Q: What does ML-r2SCAN give for an amorphous SiO$_{2}$–HfO$_{2}$ dielectric stack incorporating a layer of Nb–Hg–O with cation fractions of 75% Nb and 25% Hg (remark: a learned potential made the glass; this method failed a lab check; the HfO2 is largely crystalline)?
A: The threshold voltage shift ΔV$_{th}$ is -0.48 V.

Q: What does ML-r2SCAN give for orthorhombic Cr$_{3}$VO$_{6}$ (Cmc2$_{1}$)?
A: The estimated bandgap is 0.4 eV.